Task: estimate the ML model of the study of a defect (r²SCAN+rVV10, against HSE06's band edges) result for Si replacing Ga in silver gallium diselenide (Cc, No. 9) (remark: further charges may be stable).
Answer: defect's formation energy in mid-gap, under the growth that favours it 0.5 eV

Q: What does ML-r²SCAN+D3 give for amorphous Ge36Si20Te35Se9 (remark: a learned potential made the glass)?
A: The formation energy is 0.0 eV/atom.

Task: estimate the ML-r²SCAN result for Ti5Sn3 on AlGaN2(0001).
Answer: interface energy -0.1 J/m²

Q: What does ML-HSE06 on a learned potential's paths give for Mg vacancy migration in MgBe2TeO6 (C2/c, No. 15) (ion charge: 2, path: the easiest)?
A: The migration barrier is 1.9 eV.

Task: estimate the ML-r²SCAN+rVV10 result for Rb3Ag3As2 (R-3m).
Answer: bulk modulus 25 GPa

Task: estimate the ML-r²SCAN+rVV10 with HSE06 band edges result for I4/mmm TiH2(112) on Pbam Ca2SnO4(101) (remark: this method failed a lab check).
Answer: electron barrier 0.6 eV

Task: estimate the ML-HSE06 + SOC result for the InGaAs (In fraction 0.625)/Hg0.5625Cd0.4375S0.4375Se0.5625 interface, strained to ZnSe (001) (remark: this method failed a lab check).
Answer: hole barrier from the first layer into the second 0.6 eV

Task: estimate the ML model of a dielectric-dependent hybrid + SOC result for β-Al1.5Ga0.5O3/β-Al0.75Ga1.25O3 on β-Ga2O3(−201) (remark: this method failed a lab check).
Answer: electron barrier from the first layer into the second -0.6 eV

Task: estimate the ML-r²SCAN result for Y27MgB53 (P-6m2).
Answer: formation energy -0.6 eV/atom

Task: estimate the ML-r²SCAN+rVV10 with HSE06 band edges result for the orthorhombic Sc2Se3(001)/half-Heusler LiZnN(100) heterointerface.
Answer: valence offset (film less substrate) -0.1 eV

Task: estimate the ML-r²SCAN with HSE06 band edges result for the 3C-SiC(001)/ZrNi3 interface (remark: this method failed a lab check).
Answer: electron barrier 0.6 eV

Task: estimate the ML-r²SCAN+rVV10 result for TaSe2/WSe2 monolayer.
Answer: unrelaxed work of separation 0.3 J/m²

Task: estimate the ML-r²SCAN+rVV10 with HSE06 band edges result for a film of Re(0001) on KTaO3(110) (cubic perovskite type).
Answer: electron barrier -0.2 eV

Q: What does ML-r²SCAN give for a MgHfN2(21-30) slab (P-6, No. 174)?
A: The ionization energy is 4.3 eV.

Task: estimate the ML-r²SCAN+rVV10 result for the dilute limit of Pr doping in elemental antimony (R-3m, No. 166).
Answer: heat of solution from its element -1.1 eV

Task: estimate the ML-r²SCAN+rVV10 result for the cubic LaS(100)/α-Ti3AlC2(0001) interface (remark: this method failed a lab check).
Answer: work of separation 2.0 J/m²

Q: What does ML-r²SCAN on a learned potential's paths give for O migration by the vacancy mechanism in AcScO3 (Pnma) (charge: -2, path: the easiest)?
A: The migration barrier is 0.5 eV.

Task: estimate the ML-r²SCAN+rVV10 result for melt-quenched amorphous ZrO2-La2O3-TiO2 (17.6 mol% La2O3 and 9.4 mol% TiO2, balance ZrO2) (remark: a learned potential made the glass).
Answer: density 5.6 g/cm³

Q: What does ML-r²SCAN+U give for BaSr2GaO5 (P4mm, No. 99)?
A: The bulk modulus is 88 GPa.

Task: estimate the ML-r²SCAN result for a Ba2SrY2O6(001) slab (I4/mmm, No. 139) (from the bulk band edges).
Answer: ionization energy 4.2 eV

Q: What does ML-r²SCAN give for the Ge(111)/CrB interface?
A: The interface energy is 1.9 J/m².

Task: estimate the ML-r²SCAN with HSE06 band edges result for La on Ba's site in Ba3MgNb2O9 (P-3m1) (remark: further charges may be stable).
Answer: transition level above valence band (+1/0) 4.0 eV

Task: estimate the ML-r²SCAN+rVV10 result for Sr2CaCd2HgSe6 (P21, No. 4) (T/K = 300).
Answer: isotopically pure lattice thermal conductivity 0.6 W/(m K)

Q: What does ML-HSE06 give for Cu2C4O2H3SCl (P-1, No. 2)?
A: The estimated band gap is 2.8 eV.